# Neural-network predictions for possibly hypothetical materials

ML-HSE06 hybrid DFT gives vanadium at the yttrium position in rhombohedral RbYS2 (rubidium yttrium sulfide) in R-3m, rhombohedral (remark: further charges may be stable) a transition level above valence band (+1/0) of 0.72 eV.